Properties predicted by machine learning for real and hypothetical materials (not first-principles results)

Calculations on Ba2Ac2PNO2 (C2/m, #12) with ML-r2SCAN meta-GGA yield a predicted energy gap of 0.89 eV.
Calculations on one lanthanum and one magnesium atom with their lattice sites swapped in La4MgPt (F-43m, #216) (charge: 0) with ML-r2SCAN meta-GGA yield a site-exchange energy for two neighboring atoms of 0.87 eV.
Calculations on amorphous Si0.72Ta0.24B0.04O2.1 with ML-r2SCAN meta-GGA (remark: a learned potential made the glass) yield a low-frequency dielectric constant of 5.80.
Calculations on the NaTa0.5Nb0.5O3/La0.5Y0.5InO3 interface on a (001) SrTiO3 substrate with an ML model of a dielectric-dependent hybrid + SOC (remark: this method failed a lab check) yield a valence band lineup (first layer measured from the second layer) of -0.38 eV.
Calculations on the LaGaO3/NaTa0.75Nb0.25O3 interface on a (001) SrSnO3 substrate with an ML model of a dielectric-dependent hybrid + SOC (remark: this method failed a lab check) yield a conduction band lineup (second layer measured from the first layer) of -1.65 eV.
With ML-r2SCAN+rVV10, we obtain for amorphous Bi0.75Ba0.25O1.375 (remark: a learned potential made the glass) a formation energy E_f of -1.63 eV/atom.
Calculations on amorphous Y84Sb16 oxide with ML-r2SCAN+rVV10 (remark: a learned potential made the glass) yield a Young's modulus of elasticity of 111 GPa.
Calculations on YGa2 on a Si (111) substrate with ML-r2SCAN with HSE06 band edges (remark: this method failed a lab check) yield an n-type barrier height of 0.29 eV.
With ML-r2SCAN+rVV10, we obtain for amorphous Te0.64Hf0.23Zr0.13O2 (remark: a learned potential made the glass) a mass density (ρ) of 6.08 g/cm3.
With ML-r2SCAN+rVV10 with HSE06 band edges, we obtain for Nb (110) on a BaMg2P2 (0001) substrate (remark: this method failed a lab check) an n-type barrier height of 0.07 eV.
Calculations on Sr2Ni2SeP (Cmc2_1, #36) with ML-r2SCAN meta-GGA yield a G-modulus of 35.4 GPa.
With ML-r2SCAN+rVV10, we obtain for the interface between Ni (001) and Ta-ended Ta2N (0001) (ε-Fe2N type) (remark: this method failed a lab check) a work of interfacial separation per unit area of 5.91 J m⁻².